According to ML-DFT-r2SCAN, monoclinic Ca3Cu3Zn (No. 14) has a plasma frequency of 3.38 eV.
According to ML-DFT-r2SCAN, tetragonal LaCuIrP2 (No. 129) has a plasma frequency of 3.73 eV.
According to ML-r²SCAN, from the Fermi surface, tetragonal Zr2CuMg5 (No. 123) has a mean plasma frequency of 3.76 eV.
According to ML-DFT-r2SCAN, TiMn3ZnAu9 (Pc) has a plasma frequency of 3.38 eV.
According to ML-DFT-r2SCAN, orthorhombic HfAlNiPPd3 (No. 44) has a plasma frequency of 3.27 eV.
According to ML-DFT-r2SCAN, Zr2Zn2Ga3Ni3Pt13 (C2/m) has a plasma frequency of 2.98 eV.
At the ML-DFT-r2SCAN level, tetragonal Th2Pd3AuGe4 (No. 115) shows a plasma frequency of 4.13 eV.
At the ML-DFT-r2SCAN level, hexagonal Sc4GeRu3 (No. 194) shows a plasma energy in r2SCAN of 3.92 eV.
At the ML-DFT-r2SCAN level, monoclinic YZrZn4In3 (No. 12) shows a plasma frequency of 3.77 eV.
According to ML-r²SCAN, from the Fermi surface, Ta4Nb3Mo4 (C2/m) has a mean plasma frequency of 5.97 eV.
According to ML-DFT-r2SCAN, cubic Mg32BC15 (No. 229) has a plasma frequency of 2.22 eV.
According to ML-r²SCAN+rVV10, monoclinic La4Si4Br3 (No. 12) has a plasma frequency of 1.96 eV.
At the ML-r²SCAN+rVV10 level, Y3PSe2 (Immm) shows a plasma frequency of 4.86 eV.
At the ML-DFT-r2SCAN level, monoclinic Ba2PdGe2 (No. 12) shows a plasma frequency of 2.34 eV.
According to ML-DFT-r2SCAN, tetragonal Hf3Mg10Au25 (No. 77) has a plasma frequency of 4.08 eV.
According to ML-DFT-r2SCAN, BaCeCuS4 (P21/m) has a plasma frequency of 1.99 eV.
According to ML-DFT-r2SCAN, monoclinic Ga2TeGeSn (No. 12) has a plasma frequency of 1.69 eV.
According to ML-DFT-r2SCAN, monoclinic Fe2IrPd2Au2 (No. 12) has a plasma frequency of 4.25 eV.
At the ML-DFT-r2SCAN level, hexagonal Co6GeSi (No. 187) shows a plasma frequency of 4.01 eV.
According to ML-DFT-r2SCAN, orthorhombic Sc4SiSe2 (No. 71) has a plasma frequency of 2.59 eV.
At the ML-r²SCAN+rVV10 level, tetragonal InTeBi2 (No. 129) shows a plasma frequency of 5.70 eV.
At the ML-DFT-r2SCAN level, monoclinic Sc2Pt3Cu2 (No. 12) shows a plasma frequency of 4.11 eV.
According to ML-r²SCAN+rVV10, monoclinic Zr3Au2Se4 (No. 12) has a plasma frequency of 2.40 eV.
At the ML-DFT-r2SCAN level, rhombohedral BaIr2Zn (No. 146) shows a plasma frequency of 2.17 eV.